Estimated by a model fitted to DFT

compound & space group & system & theory & remark & result \\
\hline
HfZrO4 & Pc & first-neighbour pair formed by an extra Fe atom between lattice sites and P on the Hf sublattice, an ordered alloy & ML-predicted HSE06 & shallow levels aren't counted & transition level above valence band (-1/-3) 4.91 eV \\
diamond & - & B in place of one C atom paired with La in place of one C atom & surrogate HSE06 & - & binding energy associated with B_C(-1) + La_C(0) → B_C–La_C(-1) 0.4 eV \\
α-Al2O3 & - & first-neighbour pair formed by I on the O sublattice and one F atom in place of a host O atom & surrogate HSE06 & shallow levels aren't counted & +2/0 level relative to the VBM 6.55 eV \\
rhombohedral YOF & - & interstitial Br atoms [+1] & ML-predicted HSE06 & - & migration barrier 1.17 eV \\
baddeleyite-type HfO2 & - & Nb on Hf's site next to Ta on Hf's site & ML-predicted HSE06 & - & binding energy (positive if they attract) (Nb_Hf(0) + Ta_Hf(+1) → Nb_Hf–Ta_Hf(+1)) 0.06 eV \\
germanium & - & -2 state of substitutional K on the Ge sublattice diffusing with a Ge vacancy & surrogate r2SCAN & - & migration barrier 2.02 eV \\
3C-SiC & - & Hf atom at an interstitial site in the 0 charge state & ML-r2SCAN & - & migration energy 1.6 eV \\
wurtzite AlN & P63mc & single Be atom replacing Al in the first coordination shell of the N interstitial & ML-HSE06 & shallow levels aren't counted & +2/+1 transition level relative to the CBM (downward) 4.6 eV \\